Predictions of a model fitted to DFT for known or invented materials (not first-principles results):

ML-r2SCAN+U and HSE06 run on copper rhenium telluride CuRe3Te7 [R-3, rhombohedral] finished: electronic zero-frequency reflectivity R(0) = 0.358
ML-r2SCAN+U and HSE06 run on yttrium tungsten oxide Y3WO7 [C222_1, orthorhombic] finished: electronic zero-frequency reflectivity R(0) = 0.120